Learned estimates of DFT results for known or invented materials.

formula & symmetry & functional & σ$_{abs}$/V for a small spherical nanoparticle in water at λ = 700–1350 nm [μm²/μm³] \\
\hline
Al$_8$Re$_5$ & I4/m, #87 & ML-r²SCAN & 4.79 \\
La$_3$Ti$_2$C$_2$N$_3$ & I4/mmm, #139 & ML-r²SCAN & 5.68 \\